Surrogate-model predictions

baddeleyite-type HfO₂, (In(Hf) + Mnᵢ) complex by ML-HSE06 -> complex binding energy (positive = bound) for E_F = E_v + E_g/2 0.74 eV